According to ML-r²SCAN+rVV10 with HSE06 band edges, Sn(100) on CaF2(110) (fluorite structure) has an electron barrier height of 4.35 eV.
At the ML-r²SCAN+rVV10 with HSE06 band edges level, the Pd(001)/BeO(10−10) interface shows an electron barrier height of 5.83 eV.
According to ML-r²SCAN+rVV10 with HSE06 band edges, the Ta(110)/LiGaO2(100) interface has an electron barrier height of 0.93 eV.
At the ML-r²SCAN+rVV10 with HSE06 band edges level, Nb(110) on Y2SiO5(001) (X2 oxyorthosilicate structure) shows an electron barrier height of 2.40 eV.
According to ML-r²SCAN+rVV10 with HSE06 band edges, the Sn(100)/LaAlO3(10−14) interface has an electron barrier height of 1.38 eV.
According to ML-r²SCAN+rVV10 with HSE06 band edges, the Pd(111)/ThO2(111) interface has an electron barrier height of 3.15 eV.
At the ML-r²SCAN+rVV10 with HSE06 band edges level, the Ni(001)/LaOBr(001) interface shows an electron barrier height of 1.42 eV.
According to ML-r²SCAN+rVV10 with HSE06 band edges, the Rh(111)/KCl(001) interface has an electron barrier height of 2.91 eV.
According to ML-r²SCAN+rVV10 with HSE06 band edges, the Ni(001)/AlN(10−10) interface has an electron barrier height of 3.22 eV.
According to ML-r²SCAN+rVV10 with HSE06 band edges, the Cu(001)/MgF2(101) interface has an electron barrier height of 3.11 eV.
At the ML-r²SCAN+rVV10 with HSE06 band edges level, the Rh(111)/MgF2(100) interface shows an electron barrier height of 3.15 eV.
At the ML-r²SCAN+rVV10 with HSE06 band edges level, Sb(0001) on ZrO2(111) (baddeleyite structure) shows an electron barrier height of 1.63 eV.
At the ML-r²SCAN+rVV10 with HSE06 band edges level, CuZn(110) on TiO2-ended BaTiO3(001) (cubic perovskite structure) shows an electron barrier height of 0.04 eV.
At the ML-r²SCAN+rVV10 with HSE06 band edges level, the Co(0001)/SnO2(101) interface shows an electron barrier height of -0.05 eV.
According to ML-r²SCAN+rVV10 with HSE06 band edges, Cu3Au(111) on AlN(10−10) (wurtzite structure) has an electron barrier height of 3.20 eV.
According to ML-r²SCAN+rVV10 with HSE06 band edges, the Pd(111)/Li2O(111) interface has an electron barrier height of 5.19 eV.
At the ML-r²SCAN+rVV10 with HSE06 band edges level, the Ag(111)/La-terminated La2SiO5(010) interface shows an electron barrier height of 2.65 eV.
At the ML-r²SCAN+rVV10 with HSE06 band edges level, Tl(0001) on GaN(10−10) (wurtzite structure) shows an electron barrier height of 1.26 eV.
At the ML-r²SCAN+rVV10 with HSE06 band edges level, the Ca(001)/ZnAl2O4(001) interface shows an electron barrier height of 1.13 eV.
At the ML-r²SCAN+rVV10 with HSE06 band edges level, Rh(001) on Li2SiO3(100) (lithium metasilicate structure) shows an electron barrier height of 3.35 eV.
According to ML-r²SCAN+rVV10 with HSE06 band edges, CuPd(110) on BaSO4(100) (baryte structure) has an electron barrier height of 3.67 eV.
At the ML-r²SCAN+rVV10 with HSE06 band edges level, the In(101)/MgCO3(10−14) interface shows an electron barrier height of 2.35 eV.
According to ML-r²SCAN+rVV10 with HSE06 band edges, Tl(0001) on ZrO2-ended BaZrO3(001) (cubic perovskite structure) has an electron barrier height of 1.48 eV.
According to ML-r²SCAN+rVV10 with HSE06 band edges, TiAl(101) on BaF2(111) (fluorite structure) has an electron barrier height of 2.25 eV.